| formula | method | remark | result |
|---|---|---|---|
| In0.125Al0.125Ga0.75As/AlP interface, (110) orientation, at the in-plane lattice constant of GaAs | ML-HSE06 + spin-orbit coupling | this method failed a lab check | CBO (AlP − In0.125Al0.125Ga0.75As) -0.2 eV |
| GaAs0.8125Sb0.1875/Si0.90625Sn0.09375 interface, (001) orientation, at the in-plane lattice constant of AlAs0.5P0.5 | ML-HSE06 + spin-orbit coupling | this method failed a lab check | CBO (Si0.90625Sn0.09375 − GaAs0.8125Sb0.1875) -0.4 eV |
| Al0.4375Ga0.5625P0.6875Sb0.3125/In0.25Ga0.75P interface, (110) orientation, at the in-plane lattice constant of GaAs | ML-HSE06 + spin-orbit coupling | this method failed a lab check | CBO (In0.25Ga0.75P − Al0.4375Ga0.5625P0.6875Sb0.3125) 0.0 eV |
| Al0.9375Ga0.0625As0.4375Sb0.5625/In0.4375Al0.5625As0.375P0.625 on InP(001) | ML-HSE06 + spin-orbit coupling | this method failed a lab check | CBO (In0.4375Al0.5625As0.375P0.625 − Al0.9375Ga0.0625As0.4375Sb0.5625) -0.2 eV |